These calculated values have been blurred a little, so none is exact.

System: diffusion of the Ge<sub>Al</sub>-V<sub>Al</sub> complex in corundum alumina (R-3c, No. 167, -2 charge state); functional: approximate r2SCAN; highest transition state energy for dopant hopping: 2.21 eV.
Next is arsenic diffusing interstitially in orthorhombic disilicon dinitride oxide (Cmc2<sub>1</sub>, No. 36, -1 charge state), where approximate HSE06 puts the migration barrier height along [0 0 1] at about 0.78 eV.
Our approximate r2SCAN estimate of the ΔE relative to the closest pair (lowest found, q = 0, d = 3.64 Å) for a carbon dopant on a nitrogen site paired with a zirconium dopant on an aluminum site in w-aluminum nitride is about 0.44 eV.
For diffusion of the Si<sub>Ni</sub>-V<sub>Ni</sub> complex in fcc nickel (Fm-3m, No. 225), approximate r2SCAN gives the solute-vacancy binding energy (positive = attractive) as about 0.13 eV.
For tungsten diffusing interstitially in zinc blende boron nitride (F-43m, No. 216, +2 charge state), the approximate r2SCAN migration barrier for 3D diffusion is 2.45 eV.
[approximate r2SCAN] The single-vacancy formation energy for diffusion of the Ta<sub>Al</sub>-V<sub>Al</sub> complex in fcc aluminum (Fm-3m, No. 225) is about 0.86 eV.
The approximate HSE06 result for the complex binding energy (isolated defects minus complex) for Sc<sub>Al</sub><sup>×</sup> + V<sub>Al</sub>′′ ⇌ (Sc<sub>Al</sub>-V<sub>Al</sub>)′′ of Sc on Al's site next to a vacancy of Al in wurtzite AlN (P63mc) (remark: Sc_Al–v_Al can rearrange into a lower defect; v_Al can rearrange into a lower defect) is about 0.28 eV.
For an aluminum dopant on a hafnium site paired with an yttrium dopant on a hafnium site in ordered Hf<sub>0.5</sub>Zr<sub>0.5</sub>O<sub>2</sub> (Pc, No. 7, an ordered alloy) (remark: the host may rearrange around Al_Hf–Y_Hf(0)), the (2-/0) charge transition level below the CBM expected from approximate HSE06 is 4.19 eV.
With approximate HSE06, the migration barrier for 3D diffusion for diffusion of the Zn<sub>Cd</sub>-V<sub>Cd</sub> complex in zinc blende cadmium telluride (F-43m, No. 216, -2 charge state) is 0.80 eV.
The table lists the approximate HSE06 complex binding energy (isolated defects minus complex) for neutral defects for a lithium dopant on a gallium site paired with an oxygen dopant on a nitrogen site in wurtzite gallium nitride as about 3.87 eV.
Result for Cl as an interstitial at the interface of Si on Si0.75Ge0.25(001) (0.83×10¹⁴ per cm²) (remark: the alloy is an ordered stand-in), approximate r2SCAN level, segregation energy E<sub>seg</sub> from the Si<sub>0.75</sub>Ge<sub>0.25</sub> interior: -0.07 eV.
The approximate HSE06 prediction for the complex binding energy (isolated defects minus complex) for Mg<sub>Ga</sub>′ + O<sub>N</sub><sup>•</sup> ⇌ (Mg<sub>Ga</sub>-O<sub>N</sub>)<sup>×</sup> of a magnesium dopant on a gallium site paired with an oxygen dopant on a nitrogen site in wurtzite gallium nitride is 1.16 eV.
Property: migration barrier for 3D diffusion; system: zinc diffusing interstitially in cuprite cuprous oxide (Pn-3m, No. 224, neutral); approximate r2SCAN value: about 0.5 eV.
This section concerns the Al<sub>0.6875</sub>Ga<sub>0.3125</sub>P/GaAs<sub>0.5</sub>P<sub>0.5</sub> interface, (001) orientation, at the in-plane lattice constant of Al<sub>0.0625</sub>Ga<sub>0.9375</sub>P, whose ΔE<sub>c</sub> (GaAs<sub>0.5</sub>P<sub>0.5</sub> relative to Al<sub>0.6875</sub>Ga<sub>0.3125</sub>P) in approximate HSE06 with spin–orbit coupling is about 0.5 eV.
For Pd migration by the interstitial mechanism in InGaAs2 (P-4m2, ordered zinc-blende, charge 0), we find the approximate HSE06 2D migration barrier in the (0 0 1) plane to be 0.25 eV.
